{"formula": "In0.5625Ga0.4375As/In0.625Ga0.375As on InP(110)", "xc": "ML-HSE06 + spin-orbit coupling", "remark": "this method failed a lab check", "barrier height for electrons going from the first layer to the second layer [eV]": -0.03}